Estimates, from a fitted model

For each compound: ML-estimated modulus of compression [gigapascals]; ML-estimated shear modulus [GPa]
NdAgO2 | 101 28.1
Pt2NdAs2 | 128 43.2
PbBi2Sr2 | 34.1 17.0
hexagonal Nb6MnSiC4 (P63/mmc) | 226 129
MgGa2Te4 | 30.4 16.2
Zn3Cs2Se4 | 26.3 14.5
RuReFeAg | 209 88
Al0.9I0.1 | 61 31.7
RbF·2H2O | 17.8 9.0
CdSiF6 | 19.2 22.0
NdLiH2S2O9 | 54 24.9
LiSc0.99Cr0.01SiO4 | 129 71
CeKO2 | 76 42.2
CeO | 131 73
Na2MgF4 | 58 32.0
GeSb2S6 | 23.2 15.4
GdLaO3 | 135 65
Zn3Se7O16 | 44.4 22.8
Mn0.75Co0.25 | 123 85
SnTe2 | 29.0 14.3
Ti4B7 | 245 258
IrYbGe3 | 112 38.9
TiCl | 39.6 24.9
Ga3Sr3N5 | 105 52
HoEu2TeO6 | 123 55
CsGeSN | 32.3 14.4
Ni0.97Pd0.03S | 111 51
CuBaC2O6 | 49.7 22.5
Bi2Zn3Sr3Sb5F19 | 48.2 19.8
Au2SrS2 | 44.0 14.2
Hf6O5 | 216 110
hexagonal AuGaNb2 (P63/mmc) | 179 71